| formula | space group | case | method | remark | transition level below conduction band (0/-1) [eV] |
|---|---|---|---|---|---|
| LuNbO$_{4}$ | C2/c | W atom occupying a Nb lattice site | ML-DD-RSH-CAM | further charges may be stable | 0.9 |